Li<sub>16</sub>Ta<sub>2</sub>ON<sub>8</sub> (11-20) surface (R-3, no. 148), from the bulk band edges
functional: ML-r2SCAN
ionization potential (IP): 3.76 eV

SrZn<sub>2</sub>Bi<sub>2</sub> (10-10) surface (P-3m1, no. 164), from the bulk band edges
functional: ML-r²SCAN+rVV10
ionization potential (IP): 2.84 eV